Machine-learning estimates, not calculations

Formula; Space group; Case; Method; Remark; Result
monoclinic HfO2; P21/c; O at an interstitial site paired with the Cr interstitial at nearest-neighbour distance; ML-predicted HSE06; shallow levels aren't counted; +1/0 thermodynamic level (from VBM) 2.56 eV
ZB GaAs; -; Ba at a Ga site paired with Zn on the Ga site; ML-estimated HSE06; -; binding energy (attraction positive) for Ba_Ga(+1) + Zn_Ga(-1) + h⁺ → Ba_Ga–Zn_Ga(+1) 0.49 eV
SiC; F-43m; -1 state of vacancy-assisted Lu on Si sites (with V_Si), 3C; ML-r2SCAN; -; activation energy for migration 4.57 eV
bromellite (BeO); -; vacancy of Be next to interstitial Cu; surrogate HSE06; -; charge-conserving binding energy for v_Be(-2) + Cu_i(+1) → v_Be–Cu_i(-1) 3.16 eV
zinc-blende GaP; -; Ta occupying one Ga site directly beside the Zn_Ga substitutional defect; ML-estimated HSE06; -; binding energy with pair and constituents neutral 1.74 eV
anatase (TiO2); -; nearest-neighbour pair of one P atom in place of a host O atom and one Zn atom in place of a host Ti atom; surrogate HSE06; -; energy gain upon P_O(+5) + Zn_Ti(-2) → P_O–Zn_Ti(+3) 2.26 eV
InGaZnO4; P2/m; nearest-neighbor pair of rhenium on the gallium site and beryllium substituting for gallium, an ordered alloy; ML-estimated HSE06; -; charge-neutral pair binding energy 2.68 eV
zinc-blende AlAs; -; Hf on Al's site next to Zn on Al's site; ML-estimated HSE06; -; binding energy (positive if they attract) (Fermi level at the conduction band's bottom) 0.24 eV
HfSiO4; I41/amd; 1NN complex of Al substituting for Si with C on the O sublattice; ML-predicted HSE06; -; pair binding energy (Al_Si(-1) + C_O(+2) → Al_Si–C_O(+1)) 1.35 eV
α-Al2O3; -; extra Mn atom between lattice sites and the Cu interstitial on neighbouring sites; ML-HSE06; -; binding energy (positive if they attract) (Cu_i(+2) + Mn_i(+2) → Cu_i–Mn_i(+4)) -0.93 eV
A-type La2O3; -; Hf on La's site next to interstitial Cu; estimated HSE06; -; binding energy (positive if they attract) (Fermi level at mid-gap) 0.38 eV
zinc-blende SiGe; -; Si-site vanadium next to an interstitial Ni atom, ordered mixed crystal; ML-DFT-HSE06; -; pairing energy for vanadium_Si (q = -1) + Ni_i (q = 0) ⇌ (vanadium_Si–Ni_i) (q = -1) (positive if bound) 0.37 eV
α-quartz SiO2; -; Na on the Si site paired with S replacing an O atom; surrogate HSE06; -; energy gain upon Na_Si(-1) + S_O(0) → Na_Si–S_O(-1) 4.19 eV
YOF; -; Cd_Y + V_Y complex in charge state -4, rhombohedral; ML-HSE06; -; migration barrier 2.79 eV
h-BN; P63/mmc; Mg substituting for B paired with Nb occupying one B site at nearest-neighbour distance; ML-predicted HSE06; -; binding energy (Fermi level at mid-gap) 1.78 eV
wurtzite AlN; -; nearest-neighbor pair of Nb on the Al site and Mn substituting for Al; estimated HSE06; shallow levels aren't counted; E(+3/+2) − E_VBM 0.23 eV
wurtzite ZnO; -; C substituting for O and C at a site normally held by O on neighbouring sites; surrogate HSE06; -; binding energy for C_O(0) + C_O(+2) → C_O–C_O(+2) 3.18 eV
tungstenite (WS2); P63/mmc; 1NN complex of Si at a site normally held by W with interstitial Ni; ML-HSE06; shallow levels aren't counted; transition level above valence band (-1/-2) 1.4 eV
diamond-cubic Ge; Fd-3m; Pd on Ge's site next to Si on Ge's site; surrogate HSE06; -; binding energy (positive if they attract) (Pd_Ge(-1) + Si_Ge(0) → Pd_Ge–Si_Ge(-1)) 0.01 eV
orthorhombic Si2N2O; -; Na atom at an interstitial site beside substitutional Ba on the Si sublattice; ML-HSE06; -; binding energy (positive if they attract) (Ba_Si(0) + Na_i(+1) → Ba_Si–Na_i(+1)) 1 eV
monoclinic ZrO2; -; Ba_Zr substitution next to an extra, interstitial fluorine atom; ML-estimated HSE06; -; binding energy (positive if they attract) (Ba_Zr(-2) + F_i(-1) → Ba_Zr–F_i(-3)) 0.47 eV
MgO; Fm-3m; As_O-N_O complex; surrogate HSE06; -; fixed-charge binding energy for As_O(-1) + N_O(-1) → As_O–N_O(-2) -0.29 eV
diamond (C); -; C vacancy beside B on the C site; ML-HSE06; shallow levels aren't counted; thermodynamic charge transition level (-2/-3) from the valence band 4.78 eV
Ga2O3; -; Y_int carrying total charge +3, β-phase; estimated HSE06; -; migration energy 1.14 eV
diamond cubic Si; -; extra, interstitial Cr atom paired with interstitial Si; surrogate HSE06; -; binding energy (positive if they attract) (between neutral defects) 2.28 eV
wurtzite GaN; P63mc; Li at an interstitial site and C substituting for Ga side by side; surrogate HSE06; -; binding energy evaluated at the conduction band's bottom 0.95 eV
zircon (ZrSiO4); -; P_Zr-Re_Si pair; estimated HSE06; -; binding energy of the complex formed via P_Zr(-1) + Re_Si(0) → P_Zr–Re_Si(-1) 1.43 eV
LaAlO3; -; -1 state of mobile interstitial N, rhombohedral; ML-estimated r2SCAN; -; long-range migration barrier 1.38 eV
α-quartz GeO2; P3121; single S atom replacing O immediately neighbouring Li at an interstitial site; ML-HSE06; shallow levels aren't counted; transition level above valence band (+1/-1) 4.74 eV